Output of a DFT surrogate for real and hypothetical materials (not first-principles results):

Compound & Theory & Remark & Result \\
\hline
interface of SrHf$_{x}$Ti$_{1-x}$O$_{3}$ (x = 0.5) with LaAlO$_{3}$ on a (001) LaScO$_{3}$ substrate & an ML model of a dielectric-dependent hybrid + SOC & this method failed a lab check & electron barrier from SrHf$_{0.5}$Ti$_{0.5}$O$_{3}$ into LaAlO$_{3}$ 0.7 eV \\
interface of Sr$_{0.5}$Pb$_{0.5}$Sn$_{0.75}$Ti$_{0.25}$O$_{3}$ with YScO$_{3}$ on a (001) Sr$_{0.5}$Pb$_{0.5}$Zr$_{0.25}$Ge$_{0.75}$O$_{3}$ substrate & an ML model of a dielectric-dependent hybrid + SOC & this method failed a lab check & electron barrier from Sr$_{0.5}$Pb$_{0.5}$Sn$_{0.75}$Ti$_{0.25}$O$_{3}$ into YScO$_{3}$ 2.3 eV \\
β-Ga2O3/β-Al1.25Ga0.75O3 on β-Ga2O3(−201) & an ML model of a dielectric-dependent hybrid + SOC & this method failed a lab check & electron barrier from β-Ga$_{2}$O$_{3}$ into β-Al$_{1.25}$Ga$_{0.75}$O$_{3}$ 1.0 eV \\
interface of LaAl$_{x}$Y$_{1-x}$O$_{3}$ (x = 0.5) with SrSn$_{x}$Ti$_{1-x}$O$_{3}$ (x = 0.5) on a (001) Ba$_{0.5}$Pb$_{0.5}$Hf$_{0.25}$Sn$_{0.75}$O$_{3}$ substrate & an ML model of a dielectric-dependent hybrid + SOC & this method failed a lab check & electron barrier from LaAl$_{0.5}$Y$_{0.5}$O$_{3}$ into SrSn$_{0.5}$Ti$_{0.5}$O$_{3}$ -1.9 eV \\